Estimated by a model fitted to DFT

Fm-3m LaBi(100) on Fm-3m LaS(100)
functional: ML-predicted r²SCAN+rVV10
work per unit area to separate the interface into two free surfaces: 0.8 J/m^2

MnIr(110)/LaOBr(001) stack
functional: ML-predicted r²SCAN+rVV10
remark: this method failed a lab check: work of separation
work per unit area to separate the interface into two free surfaces: 0.5 J/m^2

Cmc21 MoP2(010) on P4/mmm CoPt(001)
functional: ML-predicted r²SCAN+rVV10
work per unit area to separate the interface into two free surfaces: 3.7 J/m^2

TmIn<sub>3</sub>(100)/PdCoO<sub>2</sub>(0001) stack
functional: ML-predicted r²SCAN+rVV10
work per unit area to separate the interface into two free surfaces: 4.3 J/m^2

Fm-3m Al(111) on P-6m2 WN(10-10)
functional: ML-predicted r²SCAN+rVV10
work per unit area to separate the interface into two free surfaces: 1.6 J/m^2

P6/mmm ThIr5(0001) on Fm-3m Cu(111)
functional: ML-predicted r²SCAN+rVV10
work per unit area to separate the interface into two free surfaces: 4.1 J/m^2

KZnF<sub>3</sub>(100)/Cu<sub>3</sub>TaSe<sub>4</sub>(100) stack
functional: ML-predicted r²SCAN+rVV10
work per unit area to separate the interface into two free surfaces: 0.6 J/m^2

Rh(001) on SiC(110) (zinc blende structure)
functional: ML-predicted r²SCAN+rVV10
remark: this method failed its lab check
reversible work per unit area to separate the interface into two free surfaces: 4.2 J/m^2

MgSiAs<sub>2</sub>(101)/Li<sub>2</sub>S(110) stack
functional: ML-predicted r²SCAN+rVV10
work per unit area to separate the interface into two free surfaces: 0.7 J/m^2

ZrIr<sub>3</sub>(100)/Cu<sub>2</sub>CdGeSe<sub>4</sub>(001) stack
functional: ML-predicted r²SCAN+rVV10
remark: this method failed a lab check: work of separation
work per unit area to separate the interface into two free surfaces: 2.6 J/m^2

Nb<sub>3</sub>Sn(110)/Ta<sub>2</sub>GaC(0001) stack
functional: ML-predicted r²SCAN+rVV10
work per unit area to separate the interface into two free surfaces: 4.6 J/m^2

CuAu(101) on NiSi(111) (MnP structure)
functional: ML-predicted r²SCAN+rVV10
remark: this method has passed no lab check, and failed one on pairs that react
reversible work per unit area to separate the interface into two free surfaces: 2.7 J/m^2

ScGe(111)/Li<sub>3</sub>As(10-11) stack
functional: ML-predicted r²SCAN+rVV10
remark: this method failed a lab check: work of separation
work per unit area to separate the interface into two free surfaces: 1 J/m^2

Cr<sub>3</sub>C<sub>2</sub>(001)/HgI<sub>2</sub>(001) stack
functional: ML-predicted r²SCAN+rVV10
remark: this method failed a lab check: work of separation
work per unit area to separate the interface into two free surfaces: 1.6 J/m^2

CoSi<sub>2</sub>(111)/CdTe(110) stack
functional: ML-predicted r²SCAN+rVV10
remark: this method failed a lab check: work of separation
work per unit area to separate the interface into two free surfaces: 0.9 J/m^2

LiZnN(110)/rhombohedral Ga<sub>2</sub>O<sub>3</sub>(0001) stack
functional: ML-predicted r²SCAN+rVV10
work per unit area to separate the interface into two free surfaces: 1.9 J/m^2